Sc$_{2}$C(0001) (P-3m1)/Bi$_{2}$Al$_{4}$O$_{9}$(010) (Pbam) by ML-r²SCAN+rVV10 with HSE06 band edges (remark: this method failed a lab check) -> electron barrier 0.54 eV